# Output of a DFT surrogate for known or invented materials (not simulated directly)

ML-r2SCAN run on In2 Sn4 Y3 in C2/m, monoclinic finished: figure of merit ρλ along the optimal transport axis = 20.6 ×10⁻¹⁶ Ω m²
ML-r2SCAN run on C3 Ir3 Ru2 Ti4 in C2/c, monoclinic finished: figure of merit ρλ along the optimal transport axis = 12.6 ×10⁻¹⁶ Ω m²
ML-r2SCAN run on Al2 Nb1 Sc5 in I4/mmm, tetragonal finished: figure of merit ρλ along the optimal transport axis = 19.1 ×10⁻¹⁶ Ω m²
ML-r2SCAN run on Ag5 Pd1 Zr6 in Cmmm, orthorhombic finished: figure of merit ρλ along the optimal transport axis = 11.4 ×10⁻¹⁶ Ω m²